According to ML-r²SCAN, Nb dissolved in Co (hcp) at 800 K has a free energy of grain boundary segregation of -0.48 eV.
According to ML-r2SCAN+rVV10, the (100) facet of monoclinic SbOBr$_{2}$F (space group P2$_{1}$/c) has a surface energy γ of 0.10 J/m2.
At the ML-r²SCAN level, the (130) surface of Sr2CaWO6 (space group I4/m) (from the bulk band edges) shows an ionization energy of 6.16 eV.
According to ML-HSE06+SOC, the junction between In$_{0.125}$Al$_{0.4375}$Ga$_{0.4375}$As and AlAs$_{1-x}$Sb$_{x}$ (x = 0.3125) on InP(001) (remark: this method failed a lab check) has a conduction band offset of the second layer with respect to the first layer of 0.19 eV.
At the ML-r2SCAN with HSE06 band edges level, a CoAl contact on AlN(0001) (remark: this method failed a lab check) shows a Φ$_{Bn}$ of 2.61 eV.
According to ML-r2SCAN+rVV10, triclinic C$_{32}$H$_{36}$N$_{2}$O$_{4}$Se$_{2}$ (space group P$\bar{1}$) has a hole effective mass m$_{p}$* of 7.8 m_e.
According to ML-DD-RSH-CAM, Na on Cs's site in Cs2MoSe4 (space group Pnma) (remark: further charges may be stable) has a (−1/0) charge transition level above the VBM of 2.49 eV.
At the ML model of a dielectric-dependent hybrid+SOC level, the junction between β-(Al$_{x}$Ga$_{1-x}$)$_{2}$O$_{3}$ (x = 0.375) and β-AlIn$_{x}$Ga$_{1-x}$O$_{3}$ (x = 0.5) on β-Al$_{0.25}$Ga$_{1.75}$O$_{3}$(010) (remark: this method failed a lab check) shows a conduction band offset of the second layer with respect to the first layer of -0.79 eV.